{"formula": "Zn(0001) contact to 1L-ZrNCl", "xc": "ML-r2SCAN+rVV10 with HSE06 band edges", "remark": "this method failed a lab check", "n-type Schottky barrier [eV]": 0.2}
{"formula": "Ta2Se contact to 1L-MoSi2N4", "xc": "ML-r2SCAN+rVV10 with HSE06 band edges", "remark": "this method failed a lab check", "n-type Schottky barrier [eV]": 0.3}
{"formula": "Cr(110) contact to 1L-MoSi2N4", "xc": "ML-r2SCAN+rVV10 with HSE06 band edges", "remark": "this method failed a lab check", "n-type Schottky barrier [eV]": 0.0}
{"formula": "monolayer HfS2 on As(0001)", "xc": "ML-r2SCAN+rVV10 with HSE06 band edges", "remark": "this method failed a lab check", "n-type Schottky barrier [eV]": 0.2}
{"formula": "Al(110) contact to 1L-α-In2Se3 (tetrahedral In down)", "xc": "ML-r2SCAN+rVV10 with HSE06 band edges", "remark": "this method failed a lab check", "n-type Schottky barrier [eV]": 0.2}
{"formula": "CuZn(110) contact to 1L-BiOBr", "xc": "ML-r2SCAN+rVV10 with HSE06 band edges", "remark": "this method failed a lab check", "n-type Schottky barrier [eV]": -0.2}
{"formula": "monolayer α-In2Se3 (octahedral In down) on 1T-TaSe2", "xc": "ML-r2SCAN+rVV10 with HSE06 band edges", "remark": "this method failed a lab check", "n-type Schottky barrier [eV]": -0.1}
{"formula": "Tl(0001) contact to 1L-MoS2", "xc": "ML-r2SCAN+rVV10 with HSE06 band edges", "remark": "this method failed a lab check", "n-type Schottky barrier [eV]": 0.2}